Estimated by a model fitted to DFT

According to surrogate HSE06 hybrid DFT, Te on Ge's site next to interstitial Na in diamond-cubic Ge (space group Fd-3m) has an association energy for EF at the VBM (> 0 is attractive) of -0.54 eV.